rhombohedral K3Ag3P2 (R-3m, #166), Ag interstitial (Ag_i) | ML-r²SCAN+rVV10 with HSE06 band edges (remark: further charges may be stable) | transition level ε(+/0) measured from the VBM: 1.6 eV